Q: What does ML-DFT (r2SCAN) give for CaLa4SrTe8 (R3m, #160) (for T = 300 K)?
A: The lattice thermal conductivity at a grain size of 100 nm is 0.96 W m⁻¹ K⁻¹.

Task: estimate the ML-r²SCAN+U result for ZnNiO2 (R-3m) (at 300 K).
Answer: lattice thermal conductivity at a grain size of 100 nm 7.6 W m⁻¹ K⁻¹

Q: What does ML-DFT (r2SCAN) give for YCuSeS (P21/c) (at 300 K)?
A: The lattice thermal conductivity at a grain size of 100 nm is 1.30 W m⁻¹ K⁻¹.

Task: estimate the ML-DFT (r2SCAN) result for AlHg2MgO4 (I-4, #82) (for T = 300 K).
Answer: lattice thermal conductivity at a grain size of 100 nm 1.35 W m⁻¹ K⁻¹

Q: What does ML-r²SCAN+rVV10 give for K2O (Fm-3m) (at 300 K)?
A: The lattice thermal conductivity at a grain size of 100 nm is 3.57 W m⁻¹ K⁻¹.

Q: What does ML-DFT (r2SCAN) give for AgS16TlZn14 (P-4m2, #115) (for T = 300 K)?
A: The lattice thermal conductivity at a grain size of 100 nm is 3.25 W m⁻¹ K⁻¹.

Task: estimate the ML-r²SCAN+U result for SnSO4 (Pnma) (at 300 K).
Answer: lattice thermal conductivity at a grain size of 100 nm 0.85 W m⁻¹ K⁻¹

Task: estimate the ML-r²SCAN+rVV10 result for Ra3As2O8 (P21) (at 300 K).
Answer: lattice thermal conductivity at a grain size of 100 nm 0.68 W m⁻¹ K⁻¹

Q: What does ML-r²SCAN+U give for Cd2CrGa3O8 (P4/mmm, #123) (for T = 300 K)?
A: The lattice thermal conductivity at a grain size of 100 nm is 6.1 W m⁻¹ K⁻¹.

Task: estimate the ML-DFT (r2SCAN) result for Au2HfO4 (C2/c, #15) (for T = 300 K).
Answer: lattice thermal conductivity at a grain size of 100 nm 4.8 W m⁻¹ K⁻¹

Task: estimate the ML-r²SCAN+rVV10 result for BiO3Y (P21/m, #11) (for T = 300 K).
Answer: lattice thermal conductivity at a grain size of 100 nm 3.96 W m⁻¹ K⁻¹

Q: What does ML-DFT (r2SCAN) give for Bi2Mg6O9 (Aem2) (at 300 K)?
A: The lattice thermal conductivity at a grain size of 100 nm is 4.06 W m⁻¹ K⁻¹.